Estimated by a model fitted to DFT

the Ir2Si(100) [Pnma]/PtS(110) [P42/mmc] interface was studied in estimated r2SCAN+rVV10 (remark: this method failed a lab check: work of separation), where its work of separation equals 2.77 J/m².
P4/nmm ZrSiS(001) on P4/nmm Ba2OTe(001) was studied in estimated r2SCAN+rVV10 (remark: this method failed a lab check: work of separation), where its work of separation equals 0.49 J/m².
Within estimated r2SCAN+rVV10, the ScAl3(100) [Pm-3m]/FeAs2(101) [Pnnm] interface (remark: this method failed a lab check: work of separation) is found to have a work of separation of 2.78 J/m².
Within estimated r2SCAN+rVV10, Fm-3m Ac(100) on I41/amd Mo2N(001) is found to have a work of separation of 2.2 J/m².
the MoO2(10-1) [P21/c]/Cr2O3(0001) [R-3c] interface was studied in estimated r2SCAN+rVV10 (remark: this method failed a lab check: work of separation), where its work of separation equals 1.03 J/m².
Within estimated r2SCAN+rVV10, the AlN(0001)B [P63mc]/B6P(0001) [R-3m] interface is found to have a work of separation of 5.17 J/m².
Within estimated r2SCAN+rVV10, the GaAs(100) [F-43m]/PbI2(0001) [P63mc] interface is found to have a work of separation of 0.24 J/m².
Within estimated r2SCAN+rVV10, P4/mmm TaRu(101) on R-3m CuGaO2(01-12) (remark: this method failed a lab check: work of separation) is found to have a work of separation of 2.24 J/m².
Within estimated r2SCAN+rVV10, I4/m Ti5Te4(100) on Ama2 Sr2GeSe4(100) (remark: this method failed a lab check: work of separation) is found to have a work of separation of 0.55 J/m².
the WC(11-20) [P-6m2]/Al4C3(0001) [R-3m] interface was studied in estimated r2SCAN+rVV10 (remark: this method failed a lab check: work of separation), where its work of separation equals 2.56 J/m².
the Mo(110) [Im-3m]/Ni3S2(01-12) [R32] interface was studied in estimated r2SCAN+rVV10, where its work of separation equals 3.62 J/m².
Within estimated r2SCAN+rVV10, the BaZrN2(001) [P4/nmm]/GeTe(100) [Fm-3m] interface is found to have a work of separation of 0.69 J/m².
Within estimated r2SCAN+rVV10, the LaSb(100) [Fm-3m]/IrO2(110) [P42/mnm] interface is found to have a work of separation of 2.68 J/m².
I41/amd Mo2N(101) on C2/m Ga4GeO8(001) was studied in estimated r2SCAN+rVV10 (remark: this method failed a lab check: work of separation), where its work of separation equals 2.91 J/m².
Within estimated r2SCAN+rVV10, Cu(001) on Bi2O3(010) (remark: this method failed a lab check: a work of adhesion's change between two substrates) is found to have a work of separation of 0.93 J/m².
the V3Si(111) [Pm-3n]/InGaN2(110) [Pmc21] [wurtzite (10-10)] interface was studied in estimated r2SCAN+rVV10 (remark: this method failed a lab check: work of separation), where its work of separation equals 3.49 J/m².
Within estimated r2SCAN+rVV10, the ThRh3(110) [Pm-3m]/MgRh2O4(111) [Fd-3m] interface (remark: this method failed a lab check: work of separation) is found to have a work of separation of 3.5 J/m².
the ZnSnSb2(100) [I-42d]/CuScS2(11-20) [P3m1] interface was studied in estimated r2SCAN+rVV10, where its work of separation equals 0.58 J/m².
the AgInS2(110) [I-42d]/CaSnO3(10-14) [R-3] interface was studied in estimated r2SCAN+rVV10, where its work of separation equals 1.11 J/m².
Within estimated r2SCAN+rVV10, I4/mmm Ba2PbO4(001) on P4/mmm K2PdCl4(001) is found to have a work of separation of 0.43 J/m².
Within estimated r2SCAN+rVV10, P63/mmc Zr3Al3C5(0001) on Pnma TiSi(001) is found to have a work of separation of 2.18 J/m².
the ScPd3(100) [Pm-3m]/MgAl2O4(110) [Fd-3m] interface was studied in estimated r2SCAN+rVV10 (remark: this method failed a lab check: work of separation), where its work of separation equals 1.74 J/m².
Within estimated r2SCAN+rVV10, P42/mnm CrO2(101) on P63/mmc WS2(0001) (remark: this method failed a lab check: work of separation) is found to have a work of separation of 0.47 J/m².
the TaTe4(110) [P4/mcc]/Pt(111) [Fm-3m] interface was studied in estimated r2SCAN+rVV10, where its work of separation equals 1.56 J/m².
the Pa(110) [I4/mmm]/Sr2Nb2O7(010) [Cmc21] interface was studied in estimated r2SCAN+rVV10 (remark: this method failed a lab check: work of separation), where its work of separation equals 2.41 J/m².
Within estimated r2SCAN+rVV10, Pm-3m CsCl(100) on Pcca BiGaO3(001) is found to have a work of separation of 0.52 J/m².
Within estimated r2SCAN+rVV10, the Sc2Se3(001) [Fddd]/LiZnP(110) [F-43m] interface is found to have a work of separation of 1.1 J/m².
Fd-3m Si(110) on P-4m2 CdZnTe2(100) [zincblende (110)] was studied in estimated r2SCAN+rVV10, where its work of separation equals 1.19 J/m².
Within estimated r2SCAN+rVV10, the TiAl3(101) [I4/mmm]/GaO2H(100) [Pnma] interface (remark: this method failed a lab check: work of separation) is found to have a work of separation of 1.67 J/m².
Within estimated r2SCAN+rVV10, the Y2C(10-14) [R-3m]/TiRu(110) [Pm-3m] interface is found to have a work of separation of 2.69 J/m².
the FeNi3(111) [Pm-3m]/Au(111) [Fm-3m] interface was studied in estimated r2SCAN+rVV10, where its work of separation equals 3.16 J/m².
Within estimated r2SCAN+rVV10, P6/mmm LaGa2(10-11) on P-3m1 SrMg2As2(0001) (remark: this method failed a lab check: work of separation) is found to have a work of separation of 1.13 J/m².